- In2GeS4 in C2/m: ML-r2SCAN+rVV10 energy of formation -0.55 eV per atom
- C7H7Cl2N in P21/c: ML-r2SCAN+rVV10 hole mass 6.2 m_e
- amorphous Bi0.69Hf0.31OxNy (N/(N+O) = 0.62): ML-r2SCAN with HSE06's shift (remark: a learned potential made the glass; this method failed a lab check) estimated Tauc gap 2.18 eV
- BaCd3O4 (barium cadmium oxide) in Pca21, (010) slab, from the bulk band edges: ML-r2SCAN meta-GGA ionization potential 5.07 eV